Machine-learning estimates, not calculations

We ran ML-predicted HSE06 hybrid DFT on Al_W–V_Se in 2H-tungsten(IV) selenide (space group P63/mmc) and found that its binding energy of the complex (neutral defects, positive = bound) is 0.9 eV.
When Ga_i–O_i in gallium mononitride (GaN) is calculated with surrogate HSE06 hybrid DFT (remark: shallow levels aren't counted), the transition level ε(+3/+1) measured from the VBM is 1.21 eV.
We ran ML-predicted HSE06 hybrid DFT on C_As–N_i in gallium monoarsenide (GaAs) and found that its binding energy of the complex (C_As^{-1} + N_i^{-1} → (C_As–N_i)^{-2}, positive = bound) is 0.17 eV.
We ran ML-r2SCAN meta-GGA on Ti_i diffusion in zinc monoxide (ZnO) (q=+4) and found that its migration barrier is 1.5 eV.
When Ta_Hf–W_Hf in hafnium(IV) oxide (HfO2) (space group Pca21) is calculated with ML-estimated HSE06 hybrid DFT (remark: shallow levels aren't counted), the transition level ε(-5/-7) measured from the VBM is 5.76 eV.
When Mo_Sr–Sc_Ti in tetragonal strontium titanium trioxide is calculated with estimated HSE06 hybrid DFT (remark: shallow levels aren't counted), the transition level ε(+1/0) measured from the VBM is 2.5 eV.
We ran ML-estimated HSE06 hybrid DFT on N_C–Sb_C in carbon (C) (space group Fd-3m) and found that its binding energy of the complex (neutral defects, positive = bound) is 3.53 eV.
We ran estimated HSE06 hybrid DFT on I_O–Ni_i in monoclinic zirconium(IV) oxide and found that its binding energy of the complex (Fermi energy at the conduction band edge, positive = bound) is 0.59 eV.
We ran ML-HSE06 hybrid DFT on Ag on Si's site next to interstitial Li in diamond cubic Si (space group Fd-3m) and found that its binding energy of the complex (Ag_Si^{-1} + Li_i^{+1} → (Ag_Si–Li_i)^{0}, positive = bound) is 0.85 eV.
We ran ML-predicted HSE06 hybrid DFT on C_O–Si_Zr in hafnium zirconate (HfZrO4) (space group Pc) (long-range-ordered alloy) (remark: shallow levels aren't counted) and found that its transition level ε(+4/+2) measured down from the CBM is 2.56 eV.
When Li_Ga–Se_O in monoclinic gallium sesquioxide is calculated with ML-predicted HSE06 hybrid DFT, the binding energy of the complex (Li_Ga^{0} + Se_O^{+2} → (Li_Ga–Se_O)^{+2}, positive = bound) is 3.98 eV.
We ran estimated HSE06 hybrid DFT on Mn_Zn–N_S in zinc-blende ZnS (remark: shallow levels aren't counted) and found that its transition level ε(0/-1) measured from the VBM is 1.45 eV.
We ran ML-estimated HSE06 hybrid DFT on Mg_Al–Sc_Al in corundum (aluminum(III) oxide) and found that its binding energy of the complex (Mg_Al^{+1} + Sc_Al^{0} → (Mg_Al–Sc_Al)^{+1}, positive = bound) is 0.3 eV.
We ran ML-predicted HSE06 hybrid DFT on Mg_Zr–Nb_Si in zircon (ZrSiO4) and found that its binding energy of the complex (neutral defects, positive = bound) is 4.3 eV.
When Sn on Si's site next to interstitial O in 4H-SiC (space group P63mc) is calculated with surrogate HSE06 hybrid DFT (remark: shallow levels aren't counted), the transition level ε(0/-2) measured from the VBM is 2.38 eV.
When F on Ge's site next to interstitial Be in diamond-cubic Ge (space group Fd-3m) is calculated with estimated HSE06 hybrid DFT, the binding energy of the complex (Fermi energy at the conduction band edge, positive = bound) is 2.17 eV.
When Na_In–Sn_In in indium gallium zinc oxide (InGaZnO4) (space group P2/m) (long-range-ordered alloy) is calculated with ML-estimated HSE06 hybrid DFT (remark: shallow levels aren't counted), the transition level ε(+1/0) measured from the VBM is 0.26 eV.
We ran surrogate r2SCAN meta-GGA on C migration by the vacancy mechanism in Si3N4 (space group P63/m) (β-phase, on N's site, paired with a vacancy of N, charge 0) and found that its migration barrier is 5.04 eV.
When Re_Ga–Cl_i in gallium(III) antimonide (GaSb) is calculated with estimated HSE06 hybrid DFT, the binding energy of the complex (Re_Ga^{0} + Cl_i^{0} → (Re_Ga–Cl_i)^{0}, positive = bound) is 0.59 eV.
When Zr_Si–K_i in zircon-type hafnium(IV) silicate is calculated with ML-estimated HSE06 hybrid DFT, the binding energy of the complex (Zr_Si^{0} + K_i^{+1} → (Zr_Si–K_i)^{+1}, positive = bound) is 0.24 eV.
When S on O's site next to interstitial Li in anatase TiO2 (space group I41/amd) is calculated with surrogate HSE06 hybrid DFT (remark: shallow levels aren't counted), the transition level ε(+8/+7) measured down from the CBM is 3.14 eV.
We ran surrogate HSE06 hybrid DFT on Mo_Sc–Ti_Sc in cubic scandium sesquioxide (space group Ia-3) (remark: shallow levels aren't counted) and found that its transition level ε(+2/+1) measured from the VBM is 3.73 eV.
We ran surrogate HSE06 hybrid DFT on Ag_Ga–Zn_In in CuAu-I ordered InGaAs2 (space group P-4m2) (long-range-ordered alloy) and found that its binding energy of the complex (Fermi energy at mid-gap, positive = bound) is -0.1 eV.
When Be-vacancy-assisted migration of Be-site La in beryllium monoxide (BeO) (space group P63mc) (wurtzite, q=-1) is calculated with ML-r2SCAN meta-GGA, the migration barrier is 2.64 eV.